Calculated results with some random noise added

- α-Al2O3, titanium substitutional on aluminum paired with a carbon substitutional on oxygen: approximate HSE (remark: C_O–Ti_Al(-3) has rearranged away from the named sites) binding energy E_b (E_F at the CBM, energy cost of separating the pair) -1.35 eV
- zinc-blende SiC, carbon-on-silicon antisite paired with a boron substitutional on silicon: approximate HSE (−/0) defect level above the top of the valence band 0.89 eV